However they are worded, all statements below give machine-learned estimates of the named method's results, not calculations or measurements. Some random noise has been added.

At the estimated DFT-r2SCAN level, the energy of segregation (dopant at the optimal interface site minus dopant in the semiconductor) for interstitial Ni at the Zr3Si2/Ge(110) interface (remark: an idealized interface) is -1.7 eV.
Based on estimated DFT-HSE06, the complex binding energy for neutral pair from neutral constituents (positive means attraction) for Cd on Si's site next to interstitial H in zinc-blende SiGe (F-43m, an ordered alloy) is estimated at about 1.76 eV.
The table lists the estimated r²SCAN+rVV10 relaxed work of separation (cost per unit area of detaching the film, with the impurity on the more favourable face) for the Ag(001)/Mo2C(111) interface after the addition of H at 3.1 atoms per nm² (remark: this method has passed no lab check, and failed one on pairs that react) as 2.3 J/m^2.
If estimated DFT-r2SCAN is used for the RhGe (MnP type)/Si(100) heterointerface hosting Zn on the Si sublattice (remark: an idealized interface), the resulting segregation energy (negative when the best interface site is more stable than a site inside the semiconductor) is about -1.73 eV.
Density functional theory with estimated DFT-HSE06 puts the E_b (energy released on pairing) for neutral pair from neutral constituents for the Va_Cd–Nb_Cd complex in zinc blende cadmium telluride at about 2.1 eV.
Based on estimated DFT-HSE06, the binding energy (positive if they attract) (between neutral defects) for a sodium interstitial complexed with substitutional arsenic on the tin site in tetragonal SnO is estimated at 0.2 eV.
Note on the Sn/Ge(100) heterointerface hosting Al at an interstitial site (remark: an idealized interface): bulk-to-interface transfer energy (dopant energy at the best interface site minus that in the semiconductor) with estimated DFT-r2SCAN is about -2.3 eV.
We report the estimated DFT-HSE06 pair binding energy (neutral charge states, negative if unbound) for a complex of the Ti adatom and substitutional C on the W site at nearest-neighbour separation in 1L-WS2 as 6.1 eV.
Density functional theory with estimated DFT-r2SCAN puts the work of adhesion (energy per area to part the interface into relaxed surfaces, leaving the impurity where the energy is lower) for an interface holding Al at an areal density of 10.4 nm^-2 between CuAu(101) and Li3PO4(110) (remark: not checked against measurements) at 0.2 J/m^2.
